Surrogate-model predictions.

| Crystal | Space group | System | Theory | Remark | Result |
|---|---|---|---|---|---|
| Te in Ti at 650 K | - | - | ML-DFT-r2SCAN | - | free energy of segregation to grain boundaries -0.45 eV |
| As6O5Ge2 | I4/mmm | - | ML-DFT-r2SCAN | - | formation energy -0.71 eV per atom |
| rhombohedral Ni₄Co | R3̄m | - | ML-r2SCAN+rVV10 | - | estimated band gap 0.00 eV |
| rhombohedral Ag₁₄Sb₁₂O₃₇ | R3 | - | ML-DFT-r2SCAN | - | shear modulus 34.4 GPa |
| a-B₂₀Ga₂₂Se₁₂Te₄₆ | - | - | ML-r2SCAN+rVV10 | a learned potential made the glass | density 4.89 g/cm³ |
| orthorhombic OsCo₃O₈ | Immm | - | ML-DFT-r2SCAN | - | estimated band gap 0.00 eV |
| monoclinic GaInK₂S₄ | C2/c | - | ML-DFT-r2SCAN | - | electron effective mass 0.35 electron masses |
| trigonal Pd₂NiBiAs₃ | P3m1 | (0001) face | ML-RPBE | - | adsorption energy of OH by RPBE 0.42 eV |
| Cu2CdSiTe4 | I-42m | Al on Si's site, in the growth that favours it most | ML-r2SCAN+rVV10 with HSE06 band edges | further charges may be stable | formation energy with Fermi level in mid gap -0.05 eV |
| tetragonal Pt₄NiV₅ | P4/mmm | - | ML-DFT-r2SCAN | - | estimated band gap 0.00 eV |
| amorphous As23Si5Se72 | - | - | ML-r2SCAN+D3 | a learned potential made the glass | formation energy -0.05 eV/atom |
| orthorhombic CuPO₃ | Pnna | - | ML-DFT-r2SCAN | - | bulk modulus 27.9 GPa |
| a-Si₀.₅₄La₀.₄₃Y₀.₀₃O₁.₇₇ | - | - | ML-DFT-r2SCAN | a learned potential made the glass | formation energy -3.34 eV/atom |
| monoclinic ZrCdC₂O₇ | C2 | - | ML-r2SCAN+rVV10 | - | estimated band gap 4.30 eV |
| a-Al₀.₅Si₀.₃₉P₀.₁₁O₁.₈₀₅ | - | - | ML-r2SCAN+rVV10 | a learned potential made the glass | density 2.56 g/cm³ |
| hexagonal Gd₂KCsO₄ | P6̄m2 | - | ML-DFT-r2SCAN | - | electron effective mass 0.68 electron masses |
| tetragonal In₅CoYb | P4/mmm | - | ML-PBEsol with spin–orbit coupling | - | phonon-limited resistivity at 300 K 14.5 μΩ cm |
| stack of two Bi₃Te₄ monolayers | - | - | ML-r2SCAN+rVV10 | this method failed a lab check | work of separation 0.332 J/m² |
| cubic AlIrNiSc | F4̄3m | (111) face | ML-DFT-r2SCAN | - | work function 3.48 eV |
| monoclinic Ca₂Sr₄S₉ | Cm | - | ML-DFT-r2SCAN | - | formation energy -1.86 eV per atom |
| amorphous SiO2/HfO2 with an oxide layer of 75% Mo and 25% Rb | - | - | ML-DFT-r2SCAN | a learned potential made the glass; this method failed a lab check; the HfO2 is largely crystalline | threshold shift -0.929 V |
| monoclinic Sn₂Rb₂Te₃ | C2/c | - | ML-r2SCAN+rVV10 | - | mean lattice thermal conductivity with one isotope of each element at 300 K by the Boltzmann equation in r2SCAN 0.36 W/(m K) |
| 4H-SiC(0001̄) contacted by WB₂ | - | - | ML-DFT-r2SCAN | - | interface energy 1.33 J/m² |
| ZrSe₂ monolayer in contact with TiN(100) | - | - | ML-r2SCAN+rVV10 with HSE06 band edges | this method failed a lab check | electron barrier 0.18 eV |
| hexagonal Zn₂Lu₂O₅ | P6₃/mmc | (112̄4) face, from the bulk band edges | ML-DFT-r2SCAN | - | ionization energy 5.34 eV |
| amorphous Zr70La24Y6 oxide | - | - | ML-r2SCAN+rVV10 | a learned potential made the glass | formation energy -3.72 eV/atom |
| In6WO12 | R-3 | interstitial K | an ML model of the study of a defect (r2SCAN, against HSE06's band edges, with one trapped carrier's self-interaction removed) | further charges may be stable | defect's formation energy in mid-gap, under the growth that favours it 3.94 eV |
| HfO₂/Ga₃Sc interface | - | - | ML-DFT-r2SCAN | a learned potential made the glass; this method failed a lab check | effective work function 3.58 eV |
| cubic ZnMgLiSb | F4̄3m | (210) face | ML-r2SCAN+rVV10 | - | surface energy 0.49 J/m² |
| LaNbO4 | P2/c | La migration by the vacancy mechanism, charge: 3, path: the easiest | ML-r2SCAN on a learned potential's paths | - | migration barrier 2.42 eV |
| LaIn₀.₅Y₀.₅O₃–La₀.₅Y₀.₅Al₀.₅Sc₀.₅O₃ heterointerface on a (001) SrZr₀.₂₅Sn₀.₇₅O₃ substrate | - | - | an ML model of a dielectric-dependent hybrid with spin–orbit coupling | this method failed a lab check | hole barrier from the first layer into the second 0.01 eV |
| stack of two Zr₃TcSe₈ monolayers | - | - | ML-r2SCAN+rVV10 | this method failed a lab check | work of separation 0.301 J/m² |